Estimates, from a fitted model

Columns: ML-estimated band gap [eV]; ML-estimated volume per atom [Å³]; ML-estimated highest phonon frequency [cm⁻¹]; ML-estimated thermal conductivity k [W/(m K)]
Cd₃HgSe₄: 0.94, 28, 196, 1.6
orthorhombic Ba₂AlGaS₅ (Cmc2₁, orthorhombic): 3.61, 25, 509, 1.0
KBeH₅Cl₂O₃: 7.06, 13.1, 3189, 1.2
Sn0.95Ge0.05S: 1.14, 24, 288, 1.1
KSmSiSe₄: 2.60, 28, 413, 1.0
K3BBr6: 4.75, 33, 597, 0.48
Ba₆MnZn₃TeS₉: 2.46, 26, 363, 0.78
K4Zn0.5Mg0.5P2: 1.44, 33, 402, 1.1
Ba₀.₇Sr₀.₃SiN₂: 3.96, 14.7, 1060, 3.7
Na₀.₉₉Li₀.₀₁H: 5.37, 14.3, 565, 6.1
Mo0.7W0.3S2: 1.99, 17.7, 466, 74
Y₀.₉₆Nd₀.₀₄NiH₃SO₇: 4.50, 10.0, 2670, 2.4
CuCrAs2Se6 (C2/m): 0.76, 23, 314, 1.4
Fe2.5Ti0.5O4: 1.34, 10.7, 695, 3.7
AlSb₀.₉₇As₀.₀₃: 1.63, 29, 336, 28
In₀.₉₄Ga₀.₀₆Li₁.₇₅Sb₅.₇₅Se₁₁: 1.05, 26, 286, 0.60
Na₃BC₂O₅: 4.78, 12.4, 1873, 1.7
Rh(SiP)₃: 1.68, 16.4, 513, 13
Ca₀.₇Ba₀.₃O: 5.48, 16.0, 409, 4.3
Cs₂Nd₀.₁₂In₀.₈₈AgBr₆: 2.43, 34, 198, 0.41
Cu₁.₇₃Ag₀.₂₇ZnSnSe₄: 1.00, 23, 241, 2.2
orthorhombic Na₀.₀₃K₀.₉₇TiAsO₅ (Pna2₁, orthorhombic): 3.24, 14.4, 991, 2.2
AgSnSiS₄: 2.19, 22, 533, 0.70
Bi₃NbO₇: 2.70, 14.7, 840, 0.9